Estimates from a network trained on simulations for possibly hypothetical materials (not simulated directly):

crystal	space group	case	theory	remark	result
RhGa on CdS(000-1)	-	-	ML-DFT-r2SCAN	-	specific interface energy γi 0.97 J m-2
NiAs2 contact on Si(111)	-	-	ML-r2SCAN with HSE06 band edges	this method failed a lab check	Schottky barrier height for electrons 0.60 eV
LaCoB	No. 129	(100) face	ML-DFT-r2SCAN	-	surface energy per unit area 1.36 J m-2
CrIn31P32	No. 35	(111) face, from the bulk band edges	ML-DFT-r2SCAN	-	valence band maximum below the vacuum level 5.05 eV
a-Sb50Se50	-	-	ML-r2SCAN+rVV10	a learned potential made the glass	density (d) 5.40 g cm⁻³
Cd5Te4Se	I-4	(101) surface, from the bulk band edges	ML-r2SCAN+rVV10	-	valence band maximum below the vacuum level 5.69 eV
amorphous Fe72P21Si7 alloy	-	-	ML-DFT-r2SCAN	a learned potential made the glass; the modulus is about 15% above a fully relaxed glass's	E-modulus 154 GPa
film of Cr(110) on B-terminated CuAl2-structured W2B(001)	-	-	ML-r2SCAN+rVV10	this method failed a lab check	reversible work per unit area to separate the interface into two free surfaces 4.89 J m-2
In0.3125Ga0.6875As/InP on InP(110)	-	-	ML-HSE06+SOC	this method failed a lab check	conduction-band edge of InP above that of In0.3125Ga0.6875As 0.35 eV
boron monosulfide	No. 36	neutral S vacancy (V_S), sulfur-rich environment	ML-DFT-r2SCAN	-	E_form 4.19 eV
amorphous 71.6SiO2-13.6Sc2O3-14.8MgO (mol%)	-	-	an ML model of a learned potential	-	mass per unit volume 2.62 g cm⁻³
Y2GaAs	No. 63	(131) face	ML-DFT-r2SCAN	-	work function φ 3.54 eV